Machine-learning estimates for real and hypothetical materials (not first-principles results).

We ran ML-DD-RSH-CAM with spin-orbit coupling on Ba3O6Se (R-3) and found that its estimated energy band gap is 6.2 eV.
We ran ML-DFT-r2SCAN on the (110) Ga7Rh6 surface (Immm) and found that its electron work function is 4.7 eV.
We ran an ML model of the study of a defect (r²SCAN, against HSE06's band edges) on substitutional Co on the Sr site in Nb2O4Sr (Pbcm) (remark: further charges may be stable) and found that its mid-gap defect formation energy in the most favourable chemical-potential limit is 1.7 eV.
When InO (Pbca) is calculated with ML-DFT-r2SCAN, the r2SCAN high-frequency relative permittivity is 5.5.
We ran ML-RPBE on the (10-14) AlBaMgPd surface (R3m) and found that its Ead of O using RPBE is -2.0 eV.
We ran ML-r²SCAN+rVV10 on non-crystalline (ZnO)0.54(SnO2)0.26(ZrO2)0.2 (remark: a learned potential made the glass) and found that its Young's modulus is 114 GPa.
When CdIr3La6 (P3) is calculated with ML-r²SCAN+rVV10, the free-carrier plasma frequency is 1.7 eV.
We ran ML-DFT-r2SCAN on carbon in ruthenium at 800 K and found that its grain boundary segregation free energy is -1.0 eV.